Estimates for ideal, clean interfaces

compound  functional  work of separation [J/m²]
BaSe(100) deposited on Cs2PbCl6(100)  ML-predicted r2SCAN+rVV10  0.17
Cmcm TaB(001) on Cmcm SrSn(010)  ML-predicted r2SCAN+rVV10  2.03